# Surrogate-model predictions for possibly hypothetical materials (not first-principles results)

At the ML-r2SCAN+rVV10 level, amorphous Hf0.53Si0.3Al0.17O0.766N0.766 (remark: a learned potential made the glass) shows an E_form of -2.39 eV per atom.

At the ML-GGA-PBEsol level, La2Zn2Si3 (Cmcm) shows a ρ(300 K) of 56 uOhm cm.

At the ML-r2SCAN+rVV10 with HSE06 band edges level, an orthorhombic Ba2ZnBi2(010)/trigonal Rb2PtC2(10-10) junction shows a valence band offset of Ba2ZnBi2 with respect to Rb2PtC2 of 0.79 eV.

According to ML-r2SCAN+rVV10, an Ir(001)/PtCoO2(01−12) stack (remark: this method failed a lab check) has a work of interfacial separation per unit area of 2.94 J/m2.